Crystal	Space group	System	Functional	Remark	Result
BaLiHgF6	C2, No. 5	-	ML-r²SCAN	-	bulk modulus B 44.1 GPa
Zr5Ga3 (112) surface	I4/mcm, No. 140	-	ML-r²SCAN	-	surface energy per unit area 1.82 J m⁻²
Al3Zn10Ga3GeN14	P1, No. 1	-	ML-r²SCAN	-	formation energy from the elements -0.58 eV/atom
monoclinic ZrO2(110) on a RuSb2(110) substrate	-	-	ML-r²SCAN+rVV10 with HSE06 band edges	-	valence-band offset (ZrO2 minus RuSb2) -2.92 eV
InAs0.0625P0.9375–In0.25Al0.75As0.75Sb0.25 heterointerface, strained to In0.5625Al0.4375As (001)	-	-	ML-HSE06+SOC	this method failed a lab check	conduction-band offset (In0.25Al0.75As0.75Sb0.25 minus InAs0.0625P0.9375) 0.64 eV
SrHf7MgN9	Cmcm, No. 63	-	ML-GGA-PBEsol	-	bulk modulus B 230 GPa
non-crystalline Ti76B16Nb8	-	-	ML-r²SCAN	a learned potential made the glass	formation energy per atom -0.07 eV/atom
RbAsS2	C2/m, No. 12	-	ML-r²SCAN+rVV10	-	bulk modulus B 17.0 GPa
hexagonal GaN(10-10) deposited on GaP(110)	-	-	ML-r²SCAN+rVV10	this method failed a lab check	work per unit area to separate the interface into two free surfaces 1.38 J m⁻²
PtSb/GaN(000-1) contact	-	-	ML-r²SCAN	-	interfacial energy 1.48 J m⁻²
Al2O3/In2O3-doped ZnO glass (15 mol% Al2O3 and 4.8 mol% In2O3)	-	-	ML-r²SCAN+rVV10	a learned potential made the glass	tensile modulus 100 GPa
Sr3Ga2Si2	Immm, No. 71	-	ML-r²SCAN	-	formation energy from the elements -0.58 eV/atom
PdSe	P42/m, No. 84	N substituting for Se	ML-r²SCAN with HSE06 band edges	further charges may be stable	(0/−) acceptor level above the valence band 0.50 eV
Al0.51Y0.49O1.5 glass	-	-	ML-r²SCAN+rVV10	a learned potential made the glass	tensile modulus 121 GPa
Pt8Rh	I4/mmm	(211) surface	ML-r²SCAN	-	work function Φ 5.27 eV
Sb2Te3(0001) on a SrMg2N2(0001) substrate	-	-	ML-r²SCAN+rVV10 with HSE06 band edges	-	valence-band offset (Sb2Te3 minus SrMg2N2) 0.04 eV
SrO(100) on a SiO2(110) [I-42d] substrate	-	-	ML-r²SCAN+rVV10 with HSE06 band edges	-	valence-band offset (SrO minus SiO2) 2.47 eV
Ir11Zn6B5	Pmm2, No. 25	-	ML-r²SCAN	-	shear modulus G 103 GPa
La3Sm3C2O4	P6/m	-	ML-r²SCAN	-	room-temperature resistivity 52 μΩ-cm
monolayer PdS2 on AuAl2(111)	-	-	ML-r²SCAN+rVV10	-	unrelaxed work of separation W_sep 1.42 J m⁻²
CdGa4As4S	R3m, No. 160	-	ML-r²SCAN	-	conduction-band effective mass 0.067 mₑ
AlSb(110) covered by RuAl(110)	-	-	ML-r²SCAN+rVV10 with HSE06 band edges	this method failed a lab check	barrier height ΦBn 0.87 eV
largely disordered Ir3Sr on amorphous Al2O3 with 7 O/nm² between them	-	-	ML-r²SCAN	a learned potential made the glass	unrelaxed work of separation 2.40 J m⁻²
Ti0.77Te0.23O2 glass	-	-	ML-r²SCAN with HSE06's shift	a learned potential made the glass; this method failed a lab check	predicted Tauc gap energy ET 3.73 eV
K3GdSi2O7 (110) surface	P4/nnc, No. 126	from the bulk band edges	ML-HSE	-	valence band maximum below the vacuum level 5.00 eV
Y8BiP2Se6	C2, No. 5	-	ML-r²SCAN+rVV10	-	predicted Eg 0.00 eV
In0.875Ga0.125As–In0.4375Al0.25Ga0.3125As0.4375Sb0.5625 heterointerface, strained to InP (001)	-	-	ML-HSE06+SOC	this method failed a lab check	conduction-band offset (In0.4375Al0.25Ga0.3125As0.4375Sb0.5625 minus In0.875Ga0.125As) 0.75 eV
Ba2InMoO6	I4/mmm, No. 139	-	ML-HSE	-	predicted Eg 1.72 eV
CrAg2Bi2Te2O14 (100) surface	P21/m, No. 11	from the bulk band edges	ML-HSE	-	valence band maximum below the vacuum level 7.06 eV
PdSb2/Ge(001) contact	-	-	ML-r²SCAN with HSE06 band edges	this method failed a lab check	barrier height ΦBn 0.69 eV
single-layer PdS2 in contact with Sb(01-12)	-	-	ML-r²SCAN+rVV10 with HSE06 band edges	this method failed a lab check	barrier height ΦBn 0.48 eV
ordered Mg0.125Cd0.875O	Cm, No. 8	interstitial Mg	ML-r²SCAN with HSE06 band edges	further charges may be stable	(+/0) donor level above the valence band 1.43 eV